Properties predicted by machine learning for possibly hypothetical materials.

Q: What does ML-DFT-r2SCAN give for a-Fe₅₉Al₂₅Ni₁₆ (remark: a learned potential made the glass; the modulus is about 15% above a fully relaxed glass's)?
A: The modulus of elasticity in tension is 138 GPa.